- Sn0.0625Ge0.9375/Al0.875In0.125P interface, strained to GaAs (001): ML-HSE06 + SOC (remark: this method failed a lab check) hole barrier from the first layer into the second 1.61 eV
- In0.5625Al0.1875Ga0.25As/CdS on InP(001): ML-HSE06 + SOC (remark: this method failed a lab check) hole barrier from the first layer into the second 1.29 eV